# Properties predicted by machine learning for possibly hypothetical materials

Compound  Theory  Remark  per-atom formation energy [eV per atom]
a-Co₇₁W₃B₂₆  ML-r2SCAN meta-GGA  a learned potential made the glass  0.0
a-W₄₉Al₁₈Hf₁₈Si₁₅  ML-r2SCAN meta-GGA  a learned potential made the glass  0.0
amorphous Fe29Co46P25  ML-r2SCAN meta-GGA  a learned potential made the glass  -0.2
a-Co₇₅Sc₁₁B₁₄  ML-r2SCAN meta-GGA  a learned potential made the glass  0.0
melt-quenched amorphous 62.6La₂O₃·37.4ZrO₂  ML-r²SCAN+rVV10  a learned potential made the glass  -3.7
amorphous Ge16Se56Te28  ML-r²SCAN+rVV10  a learned potential made the glass  0.0
amorphous Si45Hf41Nb14 oxide  ML-r²SCAN+rVV10  a learned potential made the glass  -3.2
melt-quenched amorphous 62Al₂O₃·21La₂O₃·17Nb₂O₅  ML-r²SCAN+rVV10  a learned potential made the glass  -3.3
melt-quenched amorphous 63Ta₂O₅·31Bi₂O₃·6Al₂O₃  ML-r²SCAN+rVV10  a learned potential made the glass  -2.6
melt-quenched amorphous 49.7TiO₂·22.2Ta₂O₅·19.6ZrO₂·8.5La₂O₃  ML-r²SCAN+rVV10  a learned potential made the glass  -3.3
amorphous Si83La17 oxynitride with 26% N  ML-r²SCAN+rVV10  a learned potential made the glass  -2.6
melt-quenched amorphous Y₈₀I₂₀ (2.129 g/cm3)  ML-r²SCAN+rVV10  a learned potential made the glass  -0.4